Estimates, from a fitted model

For each compound: ML-estimated electron work function [eV]; ML-estimated room-temperature thermal conductivity [W/(m K)]
CaSb4 (calcium antimonide) | 4.35 6.7
P1 Se4 V1 | 4.90 2.6
InH5CBr3N2 | 4.95 1.0
As2 Bi1 Cu1 Se6 | 5.30 1.0
Er6NiSb2 (erbium nickel antimonide) | 3.30 3.6
MoSe3O17 | 6.33 2.5
Gd-Hf compound GdHf | 3.35 13
Ba2YAlTe5 (barium yttrium aluminum telluride) [No. 36] | 4.56 0.63